All results below come from a machine-learned surrogate that estimates what the named method would give; none is a calculation or measurement. Some random noise has been added.

The ML-estimated r2SCAN value of the work of separation for Au(111) in contact with MnP-structured PdSi(111) across an interface containing fluorine impurities at 7.5e14 cm⁻² (remark: not checked against measurements) is 0.0 J/m2.
The dopant segregation energy (best interface site relative to the semiconductor interior, negative if the interface is preferred) that ML-estimated r2SCAN assigns to bismuth occupying one Si site at the junction of Zr₂Si (relaxed from COD 2310931) and SiGe(001) (remark: an idealized interface) is about -0.9 eV.
System: the (F_{O}–Li_{i}) defect complex in bixbyite indium oxide; functional: ML-estimated HSE06; binding energy of the complex for neutral pair from neutral constituents (> 0 is attractive): about 0.12 eV.
For rock salt-structured ZrN(001) covered first with fluorine at a dose of 9.5e14 cm^-2 and then with W(110) (remark: this method has passed no lab check, and failed one on pairs that react), we find the ML-estimated r²SCAN+rVV10 relaxed adhesion energy (work per area to split the interface, minimized over which surface keeps the impurity) to be 1.1 J/m2.
The binding energy (positive if they attract) (between neutral defects) obtained with ML-estimated HSE06 for a complex of niobium in an interstitial position and vanadium in an interstitial position in CuAu-type In0.5Ga0.5As (compositionally ordered alloy) is 1.1 eV.
Checked the ML-estimated r2SCAN segregation energy for the Ni₂Ge (Co2Si type)/Si(110) heterointerface hosting the oxygen interstitial (remark: an idealized interface) and got -0.1 eV.
For the E<sub>b</sub> (neutral pair from neutral constituents, positive if bound) of an interstitial Sc atom paired with an interstitial Ag atom (Sc<sub>i</sub>–Ag<sub>i</sub>) in diamond cubic silicon, ML-estimated HSE06 yields 0.69 eV.
Our ML-estimated r2SCAN estimate of the interface segregation energy (referenced to the dopant inside the semiconductor, negative if the best interface site attracts it) for substitutional aluminum on the Ge site located at the Ge(111)/TiAl boundary (remark: an idealized interface) is -0.9 eV.
For the complex binding energy (neutral pair from neutral constituents, > 0 is attractive) of the yttrium-chlorine pair (Y$_\text{Ti}$–Cl$_\text{O}$) in anatase (TiO$_{2}$), ML-estimated HSE06 yields 4.10 eV.
[ML-estimated r2SCAN] The segregation energy per atom (most stable interface position minus a position inside the semiconductor) for gallium on a host lattice site at the Ge(001) face beneath a layer of VRh₃ (relaxed from COD 1523066) (remark: an idealized interface) is -0.5 eV.
Modelling a single arsenic atom replacing Si in the interfacial region of TiN/Si(111) (remark: an idealized interface) with ML-estimated r2SCAN, one finds that the interface segregation energy (referenced to the dopant inside the semiconductor, negative if the best interface site attracts it) is -1.22 eV.
Based on ML-estimated HSE06, the association energy (neutral defects, positive means attraction) for a vacancy of O next to interstitial Ti in anatase TiO2 (I41/amd) is estimated at -0.1 eV.
